Crystal	Space group	Theory	ρ [g/cm3]
TiAlCsO4	No. 216	ML-r2SCAN meta-GGA	3.31
C22H24O16Sm2	No. 2	ML-r2SCAN+rVV10	2.27
AgLaBaTeS2	No. 63	ML-r2SCAN+rVV10	5.40
Sn3Pt4PdSr2	No. 115	ML-r2SCAN meta-GGA	10.5
CuPdVP2	No. 31	ML-r2SCAN+rVV10	6.77
Mn2Pd6B	P4/mmm	ML-r2SCAN meta-GGA	9.7
CuGa5Sc2Zr2La3	No. 166	ML-r2SCAN meta-GGA	6.17
LaK3O3	No. 148	ML-HSE06 hybrid DFT	3.30
Sc2HfN3	Immm	ML-r2SCAN meta-GGA	7.50
Al12NiSc4	No. 229	ML-r2SCAN meta-GGA	3.23
BaSiF6 (barium silicofluoride)	No. 67	ML-r2SCAN meta-GGA	4.25
WPtCa6	No. 200	ML-r2SCAN meta-GGA	3.91